Surrogate-model predictions

Calculations on Fm-3m NiSi2(111) on Pm-3m HfRu(110) with ML-r2SCAN+rVV10 yield an interface separation energy of 3.79 J/m².